Surrogate-model predictions for real and hypothetical materials (not calculations).

ML-r²SCAN predicts that LaMnIn₆Fe₃ in P4mm has a K/G of 1.9. ML-r²SCAN gives Zr₃TiB in Pm-3m a total magnetic moment per atom of 0.00 μB/atom. ML-r²SCAN predicts that Nb5Rh4Al in P4/mmm has a R(450 nm) of 59 %. ML-r2SCAN+rVV10 predicts that PoBi₇Te₄As₃Se₁₀ in Pnma has a centroid of the phonon DOS of 103 cm-1.